Learned estimates of DFT results for possibly hypothetical materials (not calculations)

When La12Mo11O36 (P1) is calculated with ML-r²SCAN+U, the CBM effective mass is 9 m_e.
We ran ML-r²SCAN+rVV10 on Sr2AuO2Cl (No. 11) and found that its CBM effective mass is 0.9 m_e.